Estimates for ideal, clean interfaces

TiGa3 (101)/NiGe (001) interface
functional: surrogate r2SCAN+rVV10
work per unit area to separate the interface into two free surfaces: 2.76 J/m2

Ni3N (10-11)/TiSi2 (021) [Cmcm] interface
functional: surrogate r2SCAN+rVV10
work per unit area to separate the interface into two free surfaces: 4.23 J/m2

Rh (110)/BaNb4O6 (001) interface
functional: surrogate r2SCAN+rVV10
work per unit area to separate the interface into two free surfaces: 2.14 J/m2

KCl (100)/RuSb2 (010) interface
functional: surrogate r2SCAN+rVV10
work per unit area to separate the interface into two free surfaces: 0.24 J/m2